Approximate values from a learned model for possibly hypothetical materials (not calculations):

According to ML-r2SCAN+rVV10, a Mo(110) coating on PbWO4(101) (remark: this method failed a lab check) has a reversible work per unit area to separate the interface into two free surfaces of 1.06 J m⁻². According to ML-r2SCAN meta-GGA, the CaPdAlSi2 (112) surface in I-4m2, tetragonal has a surface energy σ of 1.09 J m⁻². At the ML-r2SCAN+rVV10 level, a film of tetragonal Ti3Ge(110) on tetragonal InGaAs2(100) [zincblende (110)] (remark: this method failed a lab check) shows a work per unit area to separate the interface into two free surfaces of 2.17 J m⁻². At the ML-r2SCAN with HSE06 band edges level, CaSn3 on Si(001), with segregated S (remark: this method failed a lab check) shows an n-type Schottky barrier height of 0.30 eV. According to ML-r2SCAN+rVV10, the (100) surface of CsU2Te6 in Amm2 has a workfunction of 3.31 eV. At the ML-HSE06 with spin–orbit coupling level, a CdS0.5625Se0.3125Te0.125/Mg0.0625Zn0.9375Se heterostructure (substrate: InP(001)) (remark: this method failed a lab check) shows an E_v(CdS0.5625Se0.3125Te0.125) - E_v(Zn0.9375Mg0.0625Se) of -0.02 eV. At the ML-HSE06 hybrid DFT level, the MnZnCdTe3 (211) surface in Pbca, orthorhombic (from the bulk band edges) shows a VBM depth below vacuum of 5.83 eV. According to ML-r2SCAN+rVV10, amorphous Si48C52 (ρ = 2.632 g/cm³) (remark: a learned potential made the glass) has an energy of formation of 0.26 eV atom⁻¹. At the ML-r2SCAN meta-GGA level, the RbAsS3 (101) surface in P21, monoclinic shows a VBM depth below vacuum of 5.20 eV. According to ML-r2SCAN meta-GGA, SSc7N8 in Fm-3m, cubic has an estimated electronic band gap of 0.00 eV. At the ML-r2SCAN with HSE06 band edges level, a tantalum substitutional on molybdenum (Ta_Mo) in Mo2O4(P2O7) in Pnma, orthorhombic (remark: further charges may be stable) shows an acceptor level (0/−1) above E_v of 2.01 eV. At the ML-r2SCAN+rVV10 level, mascagnite (ammonium sulphate) shows a bulk modulus B of 28.2 GPa. According to ML-r2SCAN meta-GGA, a neutral scandium vacancy (V_Sc) in ScMgSn in P63/mmc, hexagonal (in the scandium-rich limit) has a ΔE_f of 1.06 eV. According to ML-r2SCAN+rVV10 with HSE06 band edges, a Li(110) coating on Sn-terminated CaSnO3(010) has an n-type Schottky barrier height of 0.23 eV. According to ML-r2SCAN meta-GGA, Ta6VCr14Mo2S32 in C2/m, monoclinic has an E_form of -1.06 eV atom⁻¹. According to ML-r2SCAN with HSE06's shift, amorphous Hf14Sb36Te32S18 (remark: a learned potential made the glass; this method failed a lab check) has an estimated optical band gap E_g from the Tauc plot of 0.88 eV.